Estimates from a network trained on simulations for possibly hypothetical materials:

According to ML-r2SCAN+rVV10 with HSE06 band edges, single-layer phosphorene contacted by graphite (remark: this method failed a lab check) has a Schottky barrier Φ_n of 0.7 eV.

At the ML-r2SCAN+rVV10 with HSE06 band edges level, single-layer BiOBr contacted by Ta (111) (remark: this method failed a lab check) shows a Schottky barrier Φ_n of -0.7 eV.